Machine-learning estimates, not calculations

WS2 (P63/mmc), Se_int in charge state +2, bulk 2H | estimated HSE06 | diffusion barrier: 1.14 eV
wurtzite AlN, Y interstitial in charge state +1 | surrogate HSE06 | rate-limiting migration barrier: 1.54 eV
CdTe (F-43m), Ti migration by the interstitial mechanism, zinc-blende, charge 0 | estimated HSE06 | rate-limiting migration barrier: 0.72 eV
BeO, Se_O with a neighbouring V_O with charge 0, wurtzite | ML-r2SCAN | hopping barrier for long-range diffusion: 5.1 eV